Estimates, from a fitted model

# ML-estimated band gap [electron volts]; ML-estimated melting point [K]
La0.46Nd0.54H3, 2.1, 1300
BaFe₀.₈Cr₀.₂O₃ (barium iron chromium oxide), 1.3, 1600
Na₂BaSnO₄ (sodium barium tin oxide), 3.7, 1600
Y₂S₀.₉₂O₀.₀₈Se₂, 2.3, 1800
Nb4AlTe4Se4, 0.08, 1600
Pbca KAs0.75Fe0.25Se2, 1.4, 760
intermetallic YbMg₁.₉₈Zn₀.₀₂Bi₂, 0.23, 1200
MnZn₂O₄ (manganese zinc oxide), 2.0, 1600
Rb₂ReH₉ (rubidium rhenium hydride), 5.5, 590
P2₁/c Sr₀.₉₄Ba₀.₀₆Hg₂O₂Cl₂, 2.9, 930
CsLuSe2, 3.1, 1700
Pb0.04Ba1.96CoWO6, 2.4, 2000
ZnClH, 5.4, 440
GaSb0.96Bi0.04, 0.57, 910
Ge2PdO6, 2.0, 1400
Zn₀.₉₇Pt₀.₀₃S (zinc platinum sulfide), 3.4, 1900
RbLuCuO₃ (rubidium lutetium copper oxide), 1.7, 1700
Fm-3m AgSn0.1Sc0.9Se2, 1.2, 1400
Na₁.₉₈Cu₀.₀₂Ge₂Se₅, 2.3, 750
Ca3TiSn2O9, 3.7, 2100
KCd(NdO₂)₃, 4.1, 2000
SrP₂S₆, 3.3, 1000
Cs2AgBi0.79Sb0.21Br6, 2.1, 820
P21/c Eu2CrFeO6, 1.6, 2100